Rough figures, taken from calculations and perturbed at random.

In this work, the energy of segregation from the silicon interior to the interface for Cu in an interfacial interstitial site of the Si0.75Ge0.25/Si(001) heterostructure (sheet concentration of 0.84×10¹⁴ atoms/cm²) (remark: the alloy is an ordered stand-in) at the approximate r2SCAN meta-GGA level is about -0.04 eV.
The approximate r2SCAN meta-GGA result for the Em (3D, upper bound) of V_{Zr}-mediated Al_{Zr} diffusion in monoclinic zirconia (charge state -5) (remark: The guest and the vacancy have formal charges of one sign, so they may repel, and be kept together only by the definition) is about 3.2 eV.
In the case of the Ca_{Y}-Ca_{Y} complex in cubic yttrium oxide (No. 206), the E_bind (neutral defects, positive means attraction) from approximate HSE06 hybrid DFT is about -0.1 eV.
With approximate r2SCAN meta-GGA, the interface segregation energy with respect to a bulk-like site in InP for interfacial C occupying As or P lattice sites in the In0.5Ga0.5As/InP(001) heterostructure (sheet concentration of 0.72×10¹⁴ atoms/cm²) is about -0.22 eV.
Next is interstitial hydrogen (H_{i}) diffusion in C54 titanium disilicide, where approximate r2SCAN meta-GGA puts the migration barrier height along [1 1 0] at about 0.4 eV.
For Si migration by the vacancy mechanism in Pt (Fm-3m, fcc, on Pt's site, paired with a vacancy of Pt) (remark: The final single points moved r2SCAN's barrier by -0.10 eV, so it depends on the k-points, or on which electronic state a run finds), the approximate r2SCAN meta-GGA energy barrier for three-dimensional migration is about 0.5 eV.
The approximate HSE06 hybrid DFT value of the interface segregation energy with respect to a bulk-like site in In0.5Ga0.5As for interfacial Cd occupying Ga or In lattice sites in the In0.5Ga0.5As/InP(001) heterostructure (sheet concentration of 1.43×10¹⁴ atoms/cm²) is about 0.06 eV.
In the case of the Ga_{Si}-S_{C} complex in 4H-silicon carbide, the E_bind (neutral defects, positive means attraction) from approximate HSE06 hybrid DFT is 3.6 eV.
The table lists the approximate r2SCAN meta-GGA migration barrier height along [0 1 0] for In migration by the interstitial mechanism in Al2O3 (C2/m, θ-phase, charge +3) (remark: The r2SCAN search in the smaller supercell gave a path whose top lies 0.5 eV above this path's highest saddle in that same cell; In r2SCAN a form with the displaced host atom further from the guest, or the host further rearranged, lies up to 0.5 eV below the lowest compact form; The r2SCAN search in 100 sites also met a path whose top is at only about 0.8 eV) as 1.00 eV.
Note that the approximate r2SCAN+rVV10 unrelaxed work of adhesion for monolayer ZrSe3 on Al(100) (remark: the sheet didn't stay whole) is about 0.64 J/m^2.
Result for the N_{O}-Sr_{Zr} complex in baddeleyite (zirconia) (remark: N_O–Sr_Zr(0) has rearranged away from the named sites; the host may rearrange around N_O–Sr_Zr(0)), approximate HSE06 hybrid DFT level, (2+/0) charge transition level above the VBM: 1.88 eV.
As for the La_{Zr}-Y_{Hf} complex in ordered Hf0.5Zr0.5O2 (No. 7, ordered alloy phase), the E_bind (neutral defects, positive means attraction) with approximate HSE06 hybrid DFT comes out at about 0.79 eV.
Note on In0.5625Al0.4375As0.6875Sb0.3125/GaSb on GaSb(110): conduction band step from In0.5625Al0.4375As0.6875Sb0.3125 to GaSb with approximate HSE06 + SOC is 0.49 eV.
This section concerns the B_{Si}-Ge_{Si} complex in β-silicon nitride, whose lowest energy found at a separation of 3.89 Å relative to the nearest-neighbor pair (charge state -1) in approximate r2SCAN meta-GGA is 0.0 eV.
When the B_{Al}-V_{N} complex in wurtzite aluminum nitride (remark: B_Al–v_N can rearrange into a lower defect) is treated with approximate r2SCAN meta-GGA, the (2+/+) charge transition level above the VBM is 1.13 eV.
What does approximate HSE06 hybrid DFT give for the E_bind (neutral defects, positive means attraction) of the Ga_{Si}-Hf_{Si} complex in alpha-quartz silica (remark: Ga_Si–Hf_Si(0) has rearranged away from the named sites)? about 0.32 eV.
